Compound & Space group & Case & Functional & Remark & Result \\
\hline
Ti2CO2 & Cmmm & - & ML-r2SCAN meta-GGA & - & bulk modulus 208 GPa \\
AuBiPb$_2$SrS$_5$ & P$\bar{1}$ & (010) slab, from the bulk band edges & ML-r2SCAN meta-GGA & - & ionization potential 4.73 eV \\
KPtGa6 & P4/mmm & - & ML-r2SCAN meta-GGA & - & plasma frequency 5.53 eV \\
WIr$_3$ in contact with O-terminated diamond(100) & - & - & ML-r²SCAN with HSE06 band edges & this method failed a lab check & electron barrier 3.26 eV \\
Ca$_6$Ga$_8$Ge$_4$Au$_{15}$ & Fmmm & - & ML-r2SCAN meta-GGA & - & predicted band gap 0.00 eV \\
silver chromium diselenide & R3m & - & ML-r2SCAN meta-GGA & - & electronic permittivity by r2SCAN 12.0 \\
VPtS & Pbcn & - & ML-HSE06+D3 & - & predicted band gap 0.00 eV \\
non-crystalline Si$_{69}$B$_{31}$ (2.428 g/cm3) & - & - & ML-r²SCAN+rVV10 & a learned potential made the glass & Young's modulus 143 GPa \\
ThNd$_3$N$_4$ & Cmmm & (061) slab & an ML model of the study of adsorption in HSE06 (starting from r²SCAN's structures) & - & adsorption energy of Cl by HSE06 -2.44 eV \\
amorphous SiO$_2$/HfO$_2$ with a mixed-oxide dipole layer (75% W, 25% Dy) & - & - & ML-r2SCAN meta-GGA & a learned potential made the glass; this method failed a lab check; the HfO2 is largely crystalline & threshold shift -0.201 V \\
Pm-3n Mo3Ga(110) on Fm-3m HfO2(111) & - & - & ML-r²SCAN+rVV10 with HSE06 band edges & this method failed a lab check & electron barrier 1.61 eV \\
amorphous Hf35Si26In23Ga16 oxide & - & - & ML-r²SCAN with HSE06's shift & a learned potential made the glass; this method failed a lab check & predicted Tauc gap 4.38 eV \\